Properties predicted by machine learning for possibly hypothetical materials:

Sc4PtNi3 in Pmmm
functional: ML-r2SCAN meta-GGA
Im ε_inter at ħω = 0.75 eV: 14.1

Nb4HgSb in P4/mmm
functional: ML-r2SCAN meta-GGA
Im ε_inter at ħω = 0.75 eV: 41.3